Surrogate-model predictions

estimated r²SCAN+rVV10 gives Pnnm PtGe2(110) on Fm-3m HoAs(100) a work of separation of 1.26 J/m².

estimated r²SCAN+rVV10 predicts that a cubic Pd16S7(110)/rhombohedral RbTbS2(10-14) junction (remark: this method failed a lab check: work of separation) has a work of separation of 1.21 J/m².

estimated r²SCAN+rVV10 gives a tetragonal W2B(001)/orthorhombic ScGe(010) junction a work of separation of 4.29 J/m².

estimated r²SCAN+rVV10 gives a C11b TaNi2(110)/tetragonal AgGaS2(110) junction (remark: this method failed a lab check: work of separation) a work of separation of 2.22 J/m².

estimated r²SCAN+rVV10 predicts that a D019 Ti3Al(10-10)/tetragonal Sn(100) junction has a work of separation of 2.92 J/m².

estimated r²SCAN+rVV10 predicts that a tetragonal MnGa(001)/C11b TaNi2(112) junction has a work of separation of 4.32 J/m².

estimated r²SCAN+rVV10 gives an orthorhombic LaRh(111)/γ-Ni(100) junction a work of separation of 3.25 J/m².

estimated r²SCAN+rVV10 gives Pm-3m LaPd3(111) on R-3m Pt3Te4(0001) a work of separation of 1.55 J/m².

estimated r²SCAN+rVV10 predicts that a CsCl-type PrMg(100)/rhombohedral LiPb(10-11) junction has a work of separation of 1.67 J/m².

estimated r²SCAN+rVV10 gives an orthorhombic SrGd2O4(001)/cubic ZnSe(110) junction a work of separation of 0.57 J/m².

estimated r²SCAN+rVV10 predicts that I4/mcm Ta5Si3(110) on Pm-3m ScPt3(110) has a work of separation of 4.78 J/m².

estimated r²SCAN+rVV10 predicts that an A15 Nb3Te(100)/tetragonal AgIn5Se8(001) junction (remark: this method failed a lab check: work of separation) has a work of separation of 2.29 J/m².

estimated r²SCAN+rVV10 predicts that a cubic CoSi2(110)/face-centered cubic Pt(110) junction has a work of separation of 4.62 J/m².

estimated r²SCAN+rVV10 predicts that a face-centered cubic Al(111)/tetragonal KAgO(110) junction (remark: this method failed a lab check: work of separation) has a work of separation of 0.8 J/m².

estimated r²SCAN+rVV10 predicts that Pm-3m CuAu3(111) on P21/c MoO2(100) has a work of separation of 1.44 J/m².

estimated r²SCAN+rVV10 gives P4/mmm CoPt(100) on Cmce Ga(111) a work of separation of 3.79 J/m².

estimated r²SCAN+rVV10 gives a CuAu-type NbIr(101)/tetragonal Sr2Nb5O9(001) junction a work of separation of 2.38 J/m².

estimated r²SCAN+rVV10 gives an inverse perovskite Ti3AlN(111)/hexagonal BN(0001) junction (remark: this method failed a lab check: work of separation) a work of separation of 0.39 J/m².

estimated r²SCAN+rVV10 gives Pm-3m Ni3Si(100) on I-42m Zr3GeO8(001) (remark: this method failed a lab check: work of separation) a work of separation of 1.97 J/m².

estimated r²SCAN+rVV10 gives a trigonal Hf2N2S(0001)/zircon-type ThSiO4(100) junction a work of separation of 1.55 J/m².

estimated r²SCAN+rVV10 gives a monoclinic Ni3Sn4(100)/orthorhombic Sr2Ge(001) junction (remark: this method failed a lab check: work of separation) a work of separation of 1.8 J/m².

estimated r²SCAN+rVV10 predicts that a chalcopyrite MgGeAs2(100)/tetragonal LaOCl(001) junction has a work of separation of 0.56 J/m².

estimated r²SCAN+rVV10 gives a hexagonal Ti2AlC(0001)/tetragonal Ta4N5(100) junction a work of separation of 4.16 J/m².

estimated r²SCAN+rVV10 gives a hexagonal SrAg5(10-10)/cubic SrF2(111) junction (remark: this method failed a lab check: work of separation) a work of separation of 0.58 J/m².

estimated r²SCAN+rVV10 gives a hexagonal AuSn(0001)/tetragonal TmOI(001) junction (remark: this method failed a lab check: work of separation) a work of separation of 0.46 J/m².

estimated r²SCAN+rVV10 predicts that a tetragonal CuAlS2(110)/cubic Sc4C3(110) junction has a work of separation of 2.44 J/m².

estimated r²SCAN+rVV10 predicts that an orthorhombic FeSe2(101)/cubic Rb2Te(110) junction has a work of separation of 0.42 J/m².

estimated r²SCAN+rVV10 predicts that an orthorhombic Ca3SiO(100)/cubic Cu3NbS4(110) junction has a work of separation of 1.45 J/m².

estimated r²SCAN+rVV10 gives an orthorhombic CaZrO3(100)/orthorhombic perovskite YScO3(001) junction a work of separation of 3.16 J/m².

estimated r²SCAN+rVV10 predicts that Fd-3m LaRu2(111) on Fm-3m Rh(110) has a work of separation of 3.73 J/m².

estimated r²SCAN+rVV10 gives a TaN(11-20) [P-6m2]/polar orthorhombic ZrO2(110) junction (remark: this method failed a lab check: work of separation) a work of separation of 3.29 J/m².

estimated r²SCAN+rVV10 gives a trigonal Ag2F(10-10)/CaF2-type NiSi2(110) junction a work of separation of 1.51 J/m².